According to ML-r²SCAN+rVV10 with HSE06 band edges, monolayer MoSSe (Se side down) on Sn(101) (remark: this method failed a lab check) has an n-type barrier height of 0.9 eV. At the ML-r²SCAN+rVV10 with HSE06 band edges level, the VSe2/1L SnSe contact (remark: this method failed a lab check) shows an n-type barrier height of 1.5 eV. According to ML-r²SCAN+rVV10 with HSE06 band edges, monolayer TiS3 on TiTe2 (remark: this method failed a lab check) has an n-type barrier height of 0.4 eV. According to ML-r²SCAN+rVV10 with HSE06 band edges, monolayer MoSi2N4 on Os(10-10) (remark: this method failed a lab check) has an n-type barrier height of 0.5 eV. At the ML-r²SCAN+rVV10 with HSE06 band edges level, the Cu(110)/1L MoSe2 contact (remark: this method failed a lab check) shows an n-type barrier height of 0.6 eV. At the ML-r²SCAN+rVV10 with HSE06 band edges level, the Ir(110)/1L WS2 contact (remark: this method failed a lab check) shows an n-type barrier height of 0.9 eV. According to ML-r²SCAN+rVV10 with HSE06 band edges, the Pb(100)/1L PdSe2 contact (remark: this method failed a lab check) has an n-type barrier height of 0.7 eV. According to ML-r²SCAN+rVV10 with HSE06 band edges, the IrTe2/1L ZrNCl contact (remark: this method failed a lab check) has an n-type barrier height of 0.5 eV.